Learned estimates of DFT results for materials that may not exist (not first-principles results)

Al$_{21}$Ge$_8$ (space group I4$_1$/a, No. 88) by ML-DFT-r2SCAN -> vibrational free energy (600 K) -131 meV/atom
Ca$_2$SrF (space group Fd$\bar{3}$m, No. 227) by ML-r²SCAN+rVV10 -> states at the Fermi level 0.46 per eV per atom
Pt2NbGe (space group Pmma) by ML-DFT-r2SCAN -> daylight through a 10 nm film 19 %
BaZrAs$_2$O$_8$ (space group C2/m, No. 12) by ML-DFT-r2SCAN -> electronic polarisability 19 Å³ per formula unit
Mg2Sr3 (space group I4/mmm) by ML-DFT-r2SCAN -> interband ε2 (3 eV) 4.1
AlGeTe (space group R$\bar{3}$m, No. 166) by ML-r²SCAN with spin–orbit coupling -> conduction spin splitting coefficient α 0.000 eV Å
stannous sulfide (space group R$\bar{3}$m, No. 166), H interstitial (H$_{\mathrm{i}}$), at the chemical potential limit most favorable to the defect by ML-r²SCAN with HSE06 band edges (remark: further charges may be stable) -> formation energy with Fermi level at valence band top (charge +1) 1.4 eV
SnPtTb (space group P$\bar{6}$2m, No. 189) by ML-DFT-r2SCAN -> vibrational free energy (1000 K) -491 meV/atom
Ta$_2$Ti$_6$C$_7$ (space group Fm$\bar{3}$m, No. 225) by ML-DFT-r2SCAN -> bulk over shear modulus 1.3
a-Te$_{0.62}$Zn$_{0.38}$O$_{1.62}$ by ML-r²SCAN+rVV10 (remark: a learned potential made the glass) -> mean coordination of the cations 4.1
SnFeTh (space group F$\bar{4}$3m, No. 216) by ML-DFT-r2SCAN -> universal anisotropy index 0.27
KLi3SiO4 (space group I41/a) by ML-r²SCAN with spin–orbit coupling -> r2SCAN gap with the coupling 5.6 eV
RhMgLa (space group P$\bar{6}$2m, No. 189) by ML-DFT-r2SCAN -> least unscreened plasma energy over polarisations 2.7 eV
GdOs2Ge2 (space group I4/mmm) by ML-DFT-r2SCAN -> Poisson ratio 0.30
GaHf3N5 (space group Cmcm) by ML-DFT-r2SCAN -> cohesive energy 6.6 eV/atom
AgAu$_3$Ti$_6$Hf$_2$ (space group P4/mmm, No. 123) by ML-DFT-r2SCAN -> elastic constant (C12) 77 GPa